These calculated values have been blurred a little, so none is exact.

Evaluating the partitioning energy (bulk Ge minus bulk Si) for Bi incorporated on Ge or Si sites at the boundary between the Ge layer and the underlying Si(110) (1.59×10¹⁴ per cm²) with approximate r2SCAN gives -0.1 eV.
Approximate HSE06 predicts the E(dopant in AlAs) − E(dopant in GaAs) for Te replacing As at the interface between AlAs and the GaAs(001) substrate (1.56×10¹⁴ per cm²) to be about 0.11 eV.
Approximate HSE06 puts the E(dopant in In$_{0.5}$Al$_{0.5}$P) − E(dopant in In$_{0.5}$Ga$_{0.5}$P) for Cl as an interstitial at the interface of In0.5Al0.5P on In0.5Ga0.5P(001) (1.55×10¹⁴ per cm²) at -0.16 eV.
For Ge on (001)-oriented Si$_{0.25}$Ge$_{0.75}$ with Se occupying Ge or Si lattice sites at the interface (1.59×10¹⁴ per cm²) (remark: the alloy is an ordered stand-in), we find the approximate r2SCAN dopant energy in bulk Ge relative to bulk Si$_{0.25}$Ge$_{0.75}$ to be about 0.10 eV.
For reference, the approximate r2SCAN site energy inside Si$_{0.5}$Ge$_{0.5}$ with respect to that inside Si for Bi replacing Ge or Si at the interface between Si$_{0.5}$Ge$_{0.5}$ and the Si(111) substrate (1.95×10¹⁴ per cm²) (remark: the alloy is an ordered stand-in) is 0.09 eV.
Result for the hydrogen interstitial defect at the interface formed by Si$_{0.5}$Ge$_{0.5}$ on the (001) face of germanium (1.55×10¹⁴ per cm²) (remark: the alloy is an ordered stand-in), approximate r2SCAN level, site energy inside Si$_{0.5}$Ge$_{0.5}$ with respect to that inside Ge: -0.30 eV.
Approximate r2SCAN predicts the site energy inside Si$_{0.5}$Ge$_{0.5}$ with respect to that inside Ge for Li as an interstitial at the interface of Si0.5Ge0.5 on Ge(001) (1.55×10¹⁴ per cm²) (remark: the alloy is an ordered stand-in) to be -0.1 eV.
Here the dopant energy in bulk Ge relative to bulk Si$_{0.25}$Ge$_{0.75}$ for Sn in place of Ge or Si at the interface of Ge on Si0.25Ge0.75(001) (1.59×10¹⁴ per cm²) (remark: the alloy is an ordered stand-in) is given by approximate HSE06 as 0.05 eV.
The approximate HSE06 data give the site energy inside Si$_{0.5}$Ge$_{0.5}$ with respect to that inside Ge for In in place of Ge or Si at the interface of Si0.5Ge0.5 on Ge(001) (1.55×10¹⁴ per cm²) (remark: the alloy is an ordered stand-in) as 0.26 eV.
At the approximate r2SCAN level, the site energy inside Si$_{0.75}$Ge$_{0.25}$ with respect to that inside Si for C replacing Ge or Si at the interface between Si$_{0.75}$Ge$_{0.25}$ and the Si(110) substrate (1.19×10¹⁴ per cm²) (remark: the alloy is an ordered stand-in) is about -0.06 eV.
